According to ML-r2SCAN+D3, a-Te51As35Si14 (remark: a learned potential made the glass) has an energy of formation (E_form) of 0.08 eV per atom.

At the ML-r2SCAN meta-GGA level, amorphous Se67Ti33 oxide (remark: a learned potential made the glass) shows an energy of formation (E_form) of -1.90 eV per atom.

According to ML-r2SCAN meta-GGA, amorphous As56Sr27Y17 oxynitride with 5% N (remark: a learned potential made the glass) has an energy of formation (E_form) of -2.53 eV per atom.

According to ML-r2SCAN meta-GGA, a-SiO2-Y2O3 (molar ratio 72.6:27.4) (remark: a learned potential made the glass) has an energy of formation (E_form) of -3.30 eV per atom.

According to ML-r2SCAN+D3, amorphous Ge17Si13As11Se59 (remark: a learned potential made the glass) has an energy of formation (E_form) of -0.22 eV per atom.

At the ML-r2SCAN+D3 level, a-Te53S23Ge14Se10 (remark: a learned potential made the glass) shows an energy of formation (E_form) of -0.02 eV per atom.

At the ML-r2SCAN meta-GGA level, a-SiO2-Y2O3-Ta2O5 (molar ratio 81:13.7:5.4) (remark: a learned potential made the glass) shows an energy of formation (E_form) of -3.11 eV per atom.

At the ML-r2SCAN meta-GGA level, amorphous TiO2-doped MgO (14 mol% TiO2) (remark: a learned potential made the glass) shows an energy of formation (E_form) of -2.83 eV per atom.

At the ML-r2SCAN meta-GGA level, amorphous Al64Mg17Y12Ti7 oxide (remark: a learned potential made the glass) shows an energy of formation (E_form) of -3.18 eV per atom.

According to ML-r2SCAN+D3, a-Se56As44 (remark: a learned potential made the glass) has an energy of formation (E_form) of -0.02 eV per atom.

At the ML-r2SCAN meta-GGA level, a-La2O3-TiO2-SiO2 (molar ratio 27.4:51:21.7) (remark: a learned potential made the glass) shows an energy of formation (E_form) of -3.33 eV per atom.

At the ML-r2SCAN meta-GGA level, a-Si0.35Al0.3Ta0.3Y0.05O1.44N0.36 (remark: a learned potential made the glass) shows an energy of formation (E_form) of -2.59 eV per atom.